Surrogate-model predictions

formula & theory & remark & work of separation W$_{sep}$ [J/m2] \\
\hline
film of hexagonal Pt$_2$Ge(11$\bar{2}$1) on tetragonal TaO$_2$(100) & estimated r²SCAN+rVV10 & - & 1.4 \\
film of L12 ThRh$_3$(100) on δ-NbN(100) & estimated r²SCAN+rVV10 & - & 3.61 \\
film of fcc Al(111) on orthorhombic P$_2$O$_5$(100) & estimated r²SCAN+rVV10 & this method failed a lab check: work of separation & 0.32 \\
film of palmierite-type Sr$_3$V$_2$O$_8$(01$\bar{1}$5) on tetragonal AgGaS$_2$(103) & estimated r²SCAN+rVV10 & - & 1.08 \\
film of tetragonal TaTe$_4$(110) on orthorhombic LaGaO$_3$(001) & estimated r²SCAN+rVV10 & this method failed a lab check: work of separation & 0.34 \\
film of monoclinic Ba$_2$ZnO$_3$(001) on tetragonal Bi$_2$O$_2$Se(103) & estimated r²SCAN+rVV10 & - & 1.02 \\
film of orthorhombic Ag$_3$PSe$_4$(010) on hexagonal BaAgP(0001) & estimated r²SCAN+rVV10 & - & 0.69 \\
film of cubic ScSb(100) on trigonal Ti$_2$O(01$\bar{1}$1) & estimated r²SCAN+rVV10 & - & 1.88 \\
film of rutile IrO$_2$(110) on rock-salt HoS(100) & estimated r²SCAN+rVV10 & - & 3.1 \\
Rh(001) on WSi-ended W5Si3(110) (W5Si3 structure) & estimated r²SCAN+rVV10 & this method has passed no lab check, and failed one on pairs that react & 5.67 \\
film of tetragonal PaAs$_2$(001) on B2 YAg(100) & estimated r²SCAN+rVV10 & - & 2.19 \\
film of cubic MgAu(110) on orthorhombic Co$_2$Si(101) & estimated r²SCAN+rVV10 & - & 2.72 \\